K5GeAs3: ML-estimated static permittivity = 12.3
CaW₀.₉₂Mo₀.₀₈O₄: ML-estimated static permittivity = 9.5
Na₁.₆₆Ag₀.₃₄MoO₄: ML-estimated static permittivity = 8.0
BMgO₈P₂Rb: ML-estimated static permittivity = 4.74